- La2ZnIn2SnPd4 [P-4m2]: ML-DFT (r2SCAN) ΔHf -0.76 eV atom⁻¹
- Ti3C2S2 [R-3m, rhombohedral]: ML-DFT (r2SCAN) predicted band gap 0.00 eV
- amorphous Ge20S40Se40: ML-r²SCAN+D3 (remark: a learned potential made the glass) formation energy -0.11 eV atom⁻¹
- PrBiO3 [R3c, rhombohedral]: ML-DFT (r2SCAN) Tr(κL)/3 of the isotopically pure material at 300 K (BTE, r2SCAN functional) 2.75 W m⁻¹ K⁻¹
- SmScO3 [Pnma], neutral Sm vacancy, Sm-rich: ML-DFT (r2SCAN) formation enthalpy 13.38 eV
- cubic K2Se (110) on top of cubic BeSe (110), coincidence cell 2: ML-r²SCAN+rVV10 (remark: this method failed a lab check) work per unit area to separate the interface into two free surfaces 0.51 J/m^2
- TePdAg [P4/nmm]: ML-DFT (r2SCAN) shear modulus 17.4 GPa
- Zn4PS2I [I-42m, tetragonal]: ML-DFT (r2SCAN) electron effective mass 0.202 m_e